1. TaPt9Al2 in P4/mmm: ML-r2SCAN meta-GGA Poisson's ratio 0.32
2. orthorhombic Pt4Pd3Al17Y14 in Cmmm: ML-r2SCAN meta-GGA mean sound speed 3.3 km/s